Machine-learning estimates, not calculations

wurtzite GaN (P63mc), W on Ga's site next to interstitial F | surrogate hybrid DFT (HSE06) | complex binding energy ((W(Ga)-Fᵢ)• from W(Ga)•• + Fᵢ′, isolated defects minus complex): 1.34 eV
alpha-quartz SiO2 (P3221), Cu on Si's site next to interstitial Cu | ML-estimated hybrid DFT (HSE06) (remark: shallow levels aren't counted) | E(+/0) - E_VBM: 1.91 eV
wurtzite AlN, pair made of aluminum-site manganese and aluminum-site manganese (Mn(Al)–Mn(Al)) | estimated hybrid DFT (HSE06) | complex binding energy ((Mn(Al)-Mn(Al))•• from Mn(Al)• + Mn(Al)•, isolated defects minus complex): -0.12 eV
zinc-blende GaP (F-43m), Y on Ga's site next to Zr on Ga's site | ML-hybrid DFT (HSE06) (remark: shallow levels aren't counted) | E(+/0) - E_VBM: 1.82 eV